compound  symmetry  method  cohesive energy [eV/atom]
Ba2Sn4As6S21  P-1  ML-DFT-r2SCAN  3.46
SrMnCoGe2 (strontium manganese cobalt germanide)  I-4m2  ML-DFT-r2SCAN  3.86
BaSiSe3  Cmce  ML-r2SCAN+rVV10  4.35
intermetallic ScTi2Co9  R-3m  ML-DFT-r2SCAN  4.83
intermetallic Zr5NbAlGa5  Pmmm  ML-DFT-r2SCAN  4.97
SrTiSeO6  P21/c  ML-DFT-r2SCAN  5.11
intermetallic Zn3Ga12Co8Ag  P63/m  ML-r2SCAN+rVV10  3.59
Cs2AgYBr6 (cesium silver yttrium bromide)  P21/c  ML-DFT-r2SCAN  3.47
Rb2Cd2Te4Se  Cc  ML-r2SCAN+rVV10  2.63
ordered Ba0.5Ca0.5BHO3  P2/c  ML-DFT-r2SCAN  5.76
CaBi2PuO8 (calcium bismuth plutonium oxide)  Cmmm  ML-DFT-r2SCAN  4.67
Y2Zn2O5 (yttrium zinc oxide)  C2/m  ML-DFT-r2SCAN  5.58